Machine-learning estimates for possibly hypothetical materials (not first-principles results):

* TiPdGe in P3m1: ML-r2SCAN estimated band gap 0.00 eV